These calculated values have been blurred a little, so none is exact.

Applied to the Al (110)/single-layer MoSi$_{2}$N$_{4}$ contact, approximate r2SCAN+rVV10 gives the rigid work of separation as about 0.22 J m⁻².
When crystalline MoVC$_{2}$/amorphous HfO$_{2}$, interfacial oxygen 4.5 nm⁻² (remark: a learned potential made the glass) is treated with approximate r2SCAN meta-GGA, the unrelaxed work of adhesion is about 2.8 J m⁻².
According to approximate r2SCAN meta-GGA, the unrelaxed work of adhesion for NiZr/amorphous Al$_{2}$O$_{3}$ (remark: a learned potential made the glass) equals 2.66 J m⁻².
System: Ag$_{3}$Sb/amorphous Al$_{2}$O$_{3}$ (remark: a learned potential made the glass); functional: approximate r2SCAN meta-GGA; unrelaxed work of adhesion: 0.39 J m⁻².
For crystalline Ru$_{3}$Tc/amorphous HfO$_{2}$, interfacial oxygen 2 nm⁻² (remark: a learned potential made the glass), the unrelaxed work of adhesion at the approximate r2SCAN meta-GGA level of theory is 1.5 J m⁻².
The approximate r2SCAN+rVV10 prediction for the rigid work of separation of the TaC (100)/single-layer ZrS$_{2}$ contact is 0.93 J m⁻².
Result for crystalline NbZrN$_{2}$/amorphous HfSiO$_{4}$, interfacial oxygen 2 nm⁻² (remark: a learned potential made the glass), approximate r2SCAN meta-GGA level, unrelaxed work of adhesion: about 2.30 J m⁻².
